Formula & Symmetry & System & Functional & Remark & Result \\
\hline
Rb2MnTeO6 & P-31c & - & ML-r2SCAN+U & - & B$_{0}$ 67 GPa \\
KHfS$_{2}$F & P2$_{1}$/m & Cu interstitial defect (Cu$_\text{i}$), in the growth regime where the defect forms most readily & ML-r2SCAN with HSE06 band edges & further charges may be stable & midgap formation energy 0.23 eV \\
amorphous hafnium yttrium oxide (Y/(Hf+Y) = 0.32) & - & - & ML-r2SCAN+rVV10 & a learned potential made the glass & ΔE$_{f}$ -3.77 eV atom⁻¹ \\
film of BeMn on a-Al$_{2}$O$_{3}$ & - & - & ML-r2SCAN meta-GGA & a learned potential made the glass & work of adhesion W$_{ad}$ for rigid separation 2.35 J m-2 \\
TlSr$_{2}$RuO$_{6}$ & P2$_{1}$/c & - & ML-r2SCAN meta-GGA & - & ion-clamped dielectric constant (r²SCAN) 6.79 \\
GaAl4P5 & Cmc21 & - & ML-r2SCAN meta-GGA & - & ion-clamped dielectric constant (r²SCAN) 7.75 \\
TlAgGa2Cl8 & R-3 & (0001) surface & ML-r2SCAN+rVV10 & - & surface formation energy 0.14 J m-2 \\
amorphous H oxynitride with 5% N & - & - & ML-r2SCAN+rVV10 & a learned potential made the glass & volumetric mass density 3.22 g/cm3 \\
Zr2AuSb3 & P21/m & - & ML-r2SCAN meta-GGA & - & B$_{0}$ 97 GPa \\
CsPrMo$_{2}$S$_{6}$O$_{2}$ & P-1 & temperature: 300 & ML-r2SCAN meta-GGA & - & direction-averaged phonon thermal conductivity of the isotopically pure crystal at 300 K from the Boltzmann transport equation with r2SCAN 0.93 W/mK \\
TiMnPtAl & F-43m & - & ML-r2SCAN meta-GGA & - & shear modulus 125 GPa \\
Ta3C2Sb2 & R-3m & (10-11) surface & ML-r2SCAN meta-GGA & - & surface formation energy 0.99 J m-2 \\
CsK$_{5}$Nb$_{2}$Ni$_{9}$ & Pnma & - & ML-r2SCAN meta-GGA & - & ΔE$_{f}$ 0.17 eV atom⁻¹ \\
Fr$_{2}$BeH$_{2}$F$_{2}$ & Pnma & - & ML-r2SCAN meta-GGA & - & ε$_{∞}$ 2.56 \\
Sr2NiAuP2 & P-6m2 & - & ML-r2SCAN meta-GGA & - & unscreened plasma frequency 3.56 eV \\
In0.5Ga0.5As0.9375Sb0.0625/In0.25Al0.75As on Hg0.6875Zn0.3125Se(001) & - & - & ML-HSE06+SOC & this method failed a lab check & valence band step from In$_{0.25}$Al$_{0.75}$As to In$_{0.5}$Ga$_{0.5}$As$_{0.9375}$Sb$_{0.0625}$ 0.35 eV \\
Y$_{2}$O$_{3}$ (yttrium(III) oxide) & Pnma & (101) surface plane, from the bulk band edges & ML-HSE06 hybrid DFT & - & IP 6.01 eV \\
SrPdPb(121) slab & Pnma & - & ML-r2SCAN meta-GGA & - & work function Φ 3.28 eV \\
Pt$_{2}$SnSb & Pmmn & - & ML-r2SCAN meta-GGA & - & unscreened plasma frequency 6.13 eV \\
CaSnTeO6 & P312 & - & ML-HSE06 hybrid DFT & - & ε$_{∞}$ 3.23 \\
Ag5AsS4 & Immm & - & ML-r2SCAN meta-GGA & - & m$_{h}$ 0.42 m₀ \\
GaIn$_{2}$V$_{3}$O$_{12}$ & C2 & - & ML-HSE06 hybrid DFT & - & predicted band gap 4.34 eV \\
YbAsO$_{4}$ (ytterbium arsenate) & P6$_{2}$22 & - & ML-r2SCAN0 & - & static k value 8.9 \\
Ba$_{11}$Al$_{4}$In$_{2}$Pt$_{2}$O$_{24}$ & Cmm2 & - & ML-r2SCAN meta-GGA & - & ion-clamped dielectric constant (r²SCAN) 3.96 \\